# Approximate values from a learned model for known or invented materials (not calculations)

According to ML-DFT-r2SCAN, a (001) slab of RuTiYSi2 in I-4m2 has a work function of 2.78 eV.
At the ML-DFT-r2SCAN level, Sn9FeBa in I4mm (remark: without LO-TO splitting) shows a highest zone-center phonon frequency of 203 cm⁻¹.
According to ML-DFT-r2SCAN, Bi8Sb16As7PN48 in P1 has an estimated band gap of 1.41 eV.
At the ML-HSE06+D3 level, PbAsSeSF in C2/m shows a static dielectric constant of 32.0.
At the ML-HSE06 + SOC level, the In0.375Al0.1875Ga0.4375N–ZnO heterointerface, coherently strained to (10−10)-oriented GaN (remark: this method failed a lab check) shows a hole barrier from the first layer into the second of 0.12 eV.
At the ML-DFT-r2SCAN level, a neutral copper-site vacancy in Cu2ZnSb2 in I4/mmm (Cu-rich growth conditions) shows a formation energy of 0.05 eV.
According to ML-r2SCAN with hybrid band edges, an a-B0.7Ba0.3O1.35 gate dielectric on 4H-SiC (remark: a learned potential made the glass; this method failed a lab check) has an electron barrier of 1.50 eV.
At the ML-DFT-r2SCAN level, a (211) slab of V6NSi in Pm-3 shows a work function of 3.94 eV.